Machine-learning estimates, not calculations

In(110) on top of ScSe(100)
functional: surrogate r2SCAN+rVV10
work of separation: 0.89 J/m²

P-3m1 Ag2F(10-10) on F-43m AlP(110)
functional: surrogate r2SCAN+rVV10
remark: this method failed a lab check: work of separation
work of separation: 2.37 J/m²

Ti2C(111) on top of HgIn(10-14)
functional: surrogate r2SCAN+rVV10
work of separation: 2.81 J/m²

BaNb4O6(001) on top of Ir(100)
functional: surrogate r2SCAN+rVV10
work of separation: 2.65 J/m²

P6/mmm LaZn5(10-10) on P21/c LaVO4(010)
functional: surrogate r2SCAN+rVV10
remark: this method failed a lab check: work of separation
work of separation: 1.44 J/m²

cubic ZrO2(111) on top of CaSO4(100)
functional: surrogate r2SCAN+rVV10
work of separation: 0.85 J/m²

WC(10-11) on top of LaZn5(10-10)
functional: surrogate r2SCAN+rVV10
work of separation: 3.31 J/m²

V5Si3(101) on top of Ni3Se2(11-20)
functional: surrogate r2SCAN+rVV10
work of separation: 4.24 J/m²

P63/mmc VP(10-10) on F-43m LuNiSb(100)
functional: surrogate r2SCAN+rVV10
remark: this method failed a lab check: work of separation
work of separation: 2.43 J/m²

MoC(11-20) on top of Si2N2O(100)
functional: surrogate r2SCAN+rVV10
remark: this method failed a lab check: work of separation
work of separation: 3.11 J/m²

Ti2GaN(10-11) on top of BiOCl(001)
functional: surrogate r2SCAN+rVV10
remark: this method failed a lab check: work of separation
work of separation: 0.75 J/m²

In(101) on a CaMoO4(001) substrate
functional: surrogate r2SCAN+rVV10
remark: this method failed a lab check: a work of adhesion's change between two substrates
work of separation: 0.38 J/m²

Ni3Si(100) on top of Ca(111)
functional: surrogate r2SCAN+rVV10
work of separation: 2.87 J/m²

HfIr3(111) on top of Ta2C(0001)
functional: surrogate r2SCAN+rVV10
work of separation: 6.1 J/m²

Rh(111) on top of Cd(0001)
functional: surrogate r2SCAN+rVV10
work of separation: 2.79 J/m²

I-4 Ni3P(110) on Fmmm Rb2P3(111)
functional: surrogate r2SCAN+rVV10
remark: this method failed a lab check: work of separation
work of separation: 1.06 J/m²

SrMg(100) on top of ScAl3(111)
functional: surrogate r2SCAN+rVV10
work of separation: 1.58 J/m²

Rb2S(111) on top of Sr2TiO4(001)
functional: surrogate r2SCAN+rVV10
work of separation: 0.27 J/m²

Sr(0001) on top of Mo2GaC(0001)
functional: surrogate r2SCAN+rVV10
work of separation: 2.29 J/m²

TbAs(100) on top of BaPd(010)
functional: surrogate r2SCAN+rVV10
work of separation: 1.01 J/m²

P4/mmm CoPt(001) on Fm-3m YH2(111)
functional: surrogate r2SCAN+rVV10
work of separation: 2.93 J/m²

TbAs(100) on top of SrSnO3(010)
functional: surrogate r2SCAN+rVV10
remark: this method failed a lab check: work of separation
work of separation: 2.39 J/m²

TmIn3(110) on top of NaMgAs(001)
functional: surrogate r2SCAN+rVV10
remark: this method failed a lab check: work of separation
work of separation: 0.78 J/m²

Pmc21 AlInN2(010) [wurtzite (10-10)] on F-43m AlP(110)
functional: surrogate r2SCAN+rVV10
work of separation: 2.53 J/m²